Properties predicted by machine learning for known or invented materials (not calculations)

[ML-r²SCAN] BeIn6Bi (space group C2/m): interband ε2 (0.75 eV) = 105
[ML-r²SCAN] ScCoAl2 (space group Cmcm): interband ε2 (0.75 eV) = 32.8
[ML-r²SCAN] BaSr2Pt2 (space group P4/mbm): interband ε2 (0.75 eV) = 26.9
[ML-r²SCAN] FeRhGa4Ge2 (space group P4/mmm): interband ε2 (0.75 eV) = 38.7